## gamma-TaON, W substituting for Ta, at the chemical potential limit most favorable to the defect
ML-r2SCAN with HSE06 band edges results
remark: further charges may be stable
formation energy with Fermi level in mid gap: 0.28 eV

## WMoSe2S2 (space group P-6m2), Zr on W's site
ML-r2SCAN+rVV10 with HSE06 band edges results
remark: further charges may be stable
transition level above valence band (0/-1): 0.17 eV

## GaP(001)/VPd3 interface
ML-r²SCAN results
interface energy: 0.28 J/m²

## Mg2Sn2Y5 (space group Cmce, No. 64)
ML-r2SCAN+rVV10 results
estimated band gap: 0.00 eV

## a-Bi0.55Ti0.35Sr0.1O1.63
ML-r2SCAN with HSE06's shift results
remark: a learned potential made the glass; this method failed a lab check
estimated Tauc gap: 3.55 eV

## PaCa2P3 (102) (space group Fddd, No. 70)
ML-r2SCAN+rVV10 results
surface energy: 0.96 J/m2

## Zn3PdLa2 (012) (space group Fmmm, No. 69)
ML-r²SCAN results
work function: 3.21 eV

## amorphous Zr34Hf34La23Y9 oxide
ML-r2SCAN+rVV10 results
remark: a learned potential made the glass
Young's modulus: 121 GPa

## Rh4PtGa7Ho2Sr2 (space group P6/mmm, No. 191)
ML-r²SCAN results
plasma frequency: 3.83 eV

## BiY2La3N6 (space group P4/mmm, No. 123)
ML-r2SCAN+rVV10, quasi-harmonic to first order results
mean linear thermal expansion at 300 K by r2SCAN: 10.5 10⁻⁶/K

## Os3Ti3SiP2 (10-10) (space group P-62m, No. 189)
ML-r²SCAN results
surface energy: 2.36 J/m2

## Ge(110)/VNi2 interface
ML-r²SCAN results
interface energy: 0.65 J/m²

## stack of two Na2MgSe2O6(H2O)2 monolayers
ML-r2SCAN+rVV10 results
remark: this method failed a lab check
work of separation: 0.363 J/m²

## IrNb8 (space group Fmmm, No. 69)
ML-r²SCAN results
energy of formation: -0.18 eV/atom

## Bi2Ag4O5 (space group Pnna, No. 52)
ML-r²SCAN results
electronic permittivity: 6.24

## TlAg3S2 (space group R32, No. 155)
ML-r²SCAN results
remark: without LO-TO splitting
top optical phonon: 280 cm-1

## PtRhY2Si4 (space group Amm2, No. 38)
ML-r²SCAN results
estimated band gap: 0.00 eV

## SrxCa1−xSnO3 (x = 0.5)/KTaxNb1−xO3 (x = 0.5) heterojunction, (001) orientation, at the in-plane lattice constant of KTa0.5Sb0.5O3
an ML model of a dielectric-dependent hybrid + spin-orbit coupling results
remark: this method failed a lab check
electron barrier from the first layer into the second: -0.84 eV

## NaCa2Lu2AsS4 (space group C2/m), temperature: 300
ML-r2SCAN+rVV10 results
mean lattice thermal conductivity with one isotope of each element at 300 K by the Boltzmann equation in r2SCAN: 5.8 W/(m K)

## LaKTe2 (space group R-3m, No. 166), N substituting for Te
ML-HSE06 results
remark: further charges may be stable
transition level above valence band (0/-1): 0.35 eV

## NaMnGa2(PO4)3·2H2O (space group C2/c, No. 15)
ML-r2SCAN+U results
shear modulus: 45.5 GPa

## Al0.1875Ga0.8125As0.75P0.25/Al0.1875Ga0.8125As0.3125P0.6875 heterojunction, (001) orientation, at the in-plane lattice constant of GaSb
ML-HSE06 + spin-orbit coupling results
remark: this method failed a lab check
hole barrier from the first layer into the second: 0.07 eV

## ordered Rb0.5Cs0.5TaTeO6 (011) (space group Imm2, No. 44)
ML-r²SCAN results
surface energy: 1.09 J/m2

## BaSr3Mg2 (space group Pmc21)
ML-r²SCAN results
bulk modulus: 15.2 GPa